Provenance: each value below was estimated by a machine-learned model emulating the named method, and none was calculated or measured. Some random noise has been added.

Turning to interstitial O next to interstitial vanadium in BN (F-43m), the ML-estimated HSE binding energy (positive if they attract) (between neutral defects) amounts to 4.3 eV.
Property: best-site segregation energy (interface minus semiconductor interior); system: substitutional Te on the Si site placed at the La₃In-on-Si(001) interface (remark: an idealized interface); ML-estimated r²SCAN value: -3.06 eV.
The ML-estimated HSE prediction for the binding energy (neutral defects, > 0 is attractive) of the Ta interstitial next to a substitutional Ta impurity at the Si site in zinc blende SiGe (F-43m, an ordered alloy) is about 1.7 eV.
ML-estimated HSE predicts the binding energy of the complex for neutral defects (energy released on pairing) for the (Mo_i + Pt_i) complex in wurtzite AlN to be 3.1 eV.
This section concerns an overlayer of Mo(110) on HfO₂(101) (tetragonal zirconia structure) with 11.9 atoms/nm² of Zr at the buried interface (remark: this method failed a lab check: a work of adhesion's change between two substrates), whose work of separation (relaxed, with the impurity staying on whichever surface gives the lower energy) in ML-estimated r2SCAN+rVV10 is 2.3 J m⁻².
We report the ML-estimated r2SCAN+rVV10 film-substrate work of separation (including relaxation, with the impurity remaining on the surface where it is more stable) for the Cu(001)/Si₂N₂O(010) (sinoite structure) interface after the addition of S at a coverage of 0.64 ML (remark: this method failed its lab check) as 0.8 J m⁻².
For the (Cd_{Si}–W_{Si}) defect complex in diamond cubic Si (Fd-3m), we find the ML-estimated HSE binding energy (positive if they attract) (between neutral defects) to be 0.1 eV.
